# Learned estimates of DFT results for real and hypothetical materials (not calculations)

| crystal | space group | case | theory | remark | result |
|---|---|---|---|---|---|
| Ba$_{2}$CuSb$_{3}$SO$_{8}$ | Cmcm | - | ML-r2SCAN | - | α$_{V}$/3 at 300 K 14.0 ppm/K |
| Sr$_{11}$Sb$_{10}$ | I4/mmm | - | ML-HSE06 | - | estimated electronic band gap 0.14 eV |
| stibiocolumbite (NbSbO$_{4}$) | - | H at an interstitial site | ML-DD-RSH-CAM | further charges may be stable | E(+/0) - E$_{VBM}$ 3.40 eV |
| Ti(Sr) alloy at 900 K | - | - | ML-r2SCAN | - | intergranular segregation free energy -0.46 eV |
| Li$_{8}$Y$_{3}$Ho$_{3}$V$_{2}$O$_{16}$ | R$\bar{3}$m | - | ML-r²SCAN+U | - | ε(0) 18.3 |
| interface between Re(0001) and Zr-terminated ZrB$_{2}$(0001) | - | - | ML-r²SCAN+rVV10 | this method failed a lab check | work of interfacial separation per unit area 4.98 J/m² |
| melt-quenched amorphous Si–Se (29 at.% Si and 71 at.% Se) | - | - | ML-r²SCAN+D3 | a learned potential made the glass | formation energy E$_{f}$ -0.35 eV per atom |
| GaHf$_{2}$SbO$_{8}$ | Immm | Ti atom occupying a Sb lattice site, at the defect's most favorable μ limit | ML-r²SCAN with HSE06 band edges | further charges may be stable | formation energy with the Fermi level at midgap 0.64 eV |
| K$_{2}$Zr(PO$_{4}$)$_{2}$ | P$\bar{3}$ | - | ML-r2SCAN | - | conduction-band effective mass 3.9 m_0 |
| single-layer BiOI in contact with AuAl$_{2}$(111) | - | - | ML-r²SCAN+rVV10 | - | unrelaxed work of adhesion 0.34 J/m² |
| Sr2ZnBiP | Cmc21 | (023) surface | ML-RPBE | - | E$_{ads}$(C) from RPBE 3.93 eV |
| LAO | R$\bar{3}$c | O vacancy, at the defect's most favorable μ limit | ML-r²SCAN with HSE06 band edges | further charges may be stable | formation energy with the Fermi level at midgap -1.01 eV |